# ML estimates for real and hypothetical materials

Calculations on glassy Zr0.54Al0.26P0.2O1.97 with ML-r2SCAN with HSE06's shift (remark: a learned potential made the glass; this method failed a lab check) yield a predicted Tauc gap of 5.42 eV. With ML-r2SCAN with HSE06's shift, we obtain for glassy Ti0.51Hf0.35Al0.14O1.93 (remark: a learned potential made the glass; this method failed a lab check) a predicted Tauc gap of 4.19 eV.